Machine-learning estimates (not first-principles results).

ML-r2SCAN+rVV10 with HSE06 band edges run on Fd-3m Y2Ti2O7(110) on P63/mmc InSe(0001) finished: valence offset (film less substrate) = -1.30 eV
ML-r2SCAN+rVV10 with HSE06 band edges run on ZnGa2S4(100) covered by SrTiO3(100) finished: valence offset (film less substrate) = 1.86 eV
ML-r2SCAN+rVV10 with HSE06 band edges run on Pnma NaMgF3(001) on R-3m Sr3P2O8(01-12), fit 2 finished: valence offset (film less substrate) = -2.55 eV
ML-r2SCAN+rVV10 with HSE06 band edges run on Cmcm CaSO4(010) on I-42d CuBSe2(101), fit 2 finished: valence offset (film less substrate) = -3.95 eV
ML-r2SCAN+rVV10 with HSE06 band edges run on SrMg2As2(0001) covered by trigonal La2O3(0001) finished: valence offset (film less substrate) = -2.80 eV
ML-r2SCAN+rVV10 with HSE06 band edges run on ZnO(10-10) covered by K3Bi(0001) finished: valence offset (film less substrate) = 2.51 eV
ML-r2SCAN+rVV10 with HSE06 band edges run on InGaZnO4(11-20) covered by RbF(100) finished: valence offset (film less substrate) = -2.61 eV
ML-r2SCAN+rVV10 with HSE06 band edges run on P21 HfZrO4(001) [ferroelectric hafnia (100)] on P63/mmc MoSe2(0001) finished: valence offset (film less substrate) = -3.16 eV
ML-r2SCAN+rVV10 with HSE06 band edges run on I4/mmm Tb2O2Te(101) on P-3m1 HfSe2(0001) (remark: 4f levels left out) finished: valence offset (film less substrate) = 0.76 eV
ML-r2SCAN+rVV10 with HSE06 band edges run on K2SnCl6(100) covered by V2O5(001) finished: valence offset (film less substrate) = -2.02 eV
ML-r2SCAN+rVV10 with HSE06 band edges run on PbTe(100) covered by KCl(100) finished: valence offset (film less substrate) = -3.15 eV
ML-r2SCAN+rVV10 with HSE06 band edges run on R-3m AgScO2(0001) on R-3m Ge4As2Te7(0001) finished: valence offset (film less substrate) = -0.64 eV